Output of a DFT surrogate for known or invented materials.

[ML-PBEsol] tetragonal Cu2Fe3Al9Hf (I4/mmm): estimated E_gap = 0.00 eV
[ML-r2SCAN] Sm on BP (110): interface energy per unit area = -1.54 J m-2
[ML-r²SCAN with HSE06's shift] amorphous Si27Sb17Se56 (remark: a learned potential made the glass; this method failed a lab check): estimated band gap energy by the Tauc method = 1.62 eV
[ML-HSE06 with spin–orbit coupling] InP/GaAsP (P content 87.5%) heterojunction on InP(001) (remark: this method failed a lab check): conduction band offset E_c(GaAs0.125P0.875) − E_c(InP) = 0.04 eV
[an ML model of a dielectric-dependent hybrid with spin–orbit coupling] β-(Al0.375Ga0.625)2O3/β-(Al0.625Ga0.375)2O3 heterojunction on β-Al0.25Ga1.75O3(010) (remark: this method failed a lab check): valence band offset E_v(β-Al0.75Ga1.25O3) − E_v(β-Al1.25Ga0.75O3) = 0.09 eV
[ML-r2SCAN] HfZr3Ti6Ag2 (R-3m): bulk modulus B_0 = 106 GPa
[ML-r²SCAN+rVV10 with HSE06 band edges] P-6m2 MoP(0001) on R-3 MgTiO3(0001) (remark: this method failed a lab check): n-type Schottky barrier height = 0.51 eV
[ML-HSE06] cubic K2Te (potassium telluride) (Fm-3m), Ba at the K position (BaK) (remark: further charges may be stable): (+/0) level relative to the valence band maximum = 2.88 eV
[ML-r²SCAN with HSE06 band edges] monoclinic ZrBi2O5 (P2), Bi on the Zr site (BiZr), defect formation energy minimized over growth conditions (remark: further charges may be stable): formation energy (E_F = E_g/2) = 0.40 eV
[ML-r2SCAN] KNbTe2 (R-3m): bulk modulus B_0 = 41.6 GPa
[ML-r²SCAN+D3] a-AcGeS (atomic ratio Ac:Ge:S = 24:24:52) (remark: a learned potential made the glass): energy of formation per atom = -1.25 eV per atom
[ML-r2SCAN] orthorhombic BiZrHfYbP6 (Pmmn): formation energy per atom = -0.86 eV per atom
[ML-r²SCAN+rVV10] orthorhombic CaBa2Te3 (Fddd): shear modulus of elasticity = 19.8 GPa
[ML-r2SCAN] W3In–a-HfSiO4 interface (remark: a learned potential made the glass): unrelaxed W_sep = 0.53 J m-2
[ML-r²SCAN-L] SrCu2Mg (I4/mmm): formation energy per atom = 0.02 eV per atom
[ML-r²SCAN+rVV10] tetragonal P9Se2 (P-4m2): shear modulus of elasticity = 18.9 GPa
[ML-r²SCAN+rVV10 with HSE06 band edges] CuAu (101)/ZrO2 (001) (baddeleyite structure): n-type Schottky barrier height = 1.46 eV
[ML-r²SCAN+rVV10] tetragonal La2SbP2PdS8 (P4mm) (remark: without LO-TO splitting): highest phonon wavenumber at q = 0 (without LO–TO splitting) = 583 cm^-1
[ML-r2SCAN] tetragonal Au2Y9Sr (I41/amd): shear modulus of elasticity = 21.1 GPa
[ML-r²SCAN+rVV10 with HSE06 band edges] tetragonal SnIn2MgAs4 (I-42m), Ga at the Sn position (GaSn) (remark: further charges may be stable): acceptor ionization energy (0/−) = 0.00 eV
[ML-r²SCAN with HSE06 band edges] hexagonal BaTi(BO3)2 (barium titanium borate) (P63/m), missing B atom (VB) (remark: further charges may be stable): acceptor ionization energy (0/−) = 2.21 eV
[ML-r²SCAN+rVV10] Al (111)/NiGe (111) (MnP structure) (remark: this method failed a lab check): work of separation (WoS) = 2.19 J m-2
[ML-r2SCAN] a-SiO2/(Ag,Be)O_x/a-HfO2 (Ag:Be = 75:25 in the interlayer) (remark: a learned potential made the glass; this method failed a lab check; the HfO2 is largely crystalline): ΔV_th = -0.816 V
[ML-r2SCAN] a-Ti23.9Y11.3O64.8 (remark: a learned potential made the glass): estimated gap with tail states = 3.07 eV
[ML-HSE06 with spin–orbit coupling] HgMgTe (Hg content 62.5%)/Zn0.125Mg0.875S0.0625Te0.9375 heterojunction on Hg0.625Mg0.375Te(001) (remark: this method failed a lab check): conduction band offset E_c(Zn0.125Mg0.875S0.0625Te0.9375) − E_c(Hg0.625Mg0.375Te) = 1.24 eV
[an ML model of a dielectric-dependent hybrid with spin–orbit coupling] β-Al0.5In0.25Ga1.25O3/β-Al1.25Ga0.75O3 on β-Al0.5In0.5GaO3(010) (remark: this method failed a lab check): conduction band offset E_c(β-Al1.25Ga0.75O3) − E_c(β-Al0.5In0.25Ga1.25O3) = 0.94 eV
[an ML model of a learned potential] a-SiAsTeSe (atomic ratio Si:As:Te:Se = 14:30:17:39): mass density (ρ) = 4.07 g cm⁻³
[ML-r²SCAN+rVV10 with HSE06 band edges] TiAl (101)/YTaO4 (010) (M′-fergusonite structure): n-type Schottky barrier height = 0.96 eV
[ML-r2SCAN] NbAl3 (I4/mmm), neutral Nb vacancy, Nb-rich: defect formation energy = 2.89 eV
[ML-r²SCAN on a learned potential's paths] cubic Ca3Al4H12O3 (P-43m), interstitial Ca diffusion, ion charge: 2, path: the easiest: migration barrier = 1.70 eV
[ML-r²SCAN+rVV10 with HSE06 band edges] ZrSiS/ML WSi2N4 contact (remark: this method failed a lab check): n-type Schottky barrier height = 1.91 eV
[ML-r²SCAN with HSE06 band edges] ScPd2Ga on 3C-SiC (110) (remark: this method failed a lab check): n-type Schottky barrier height = 0.68 eV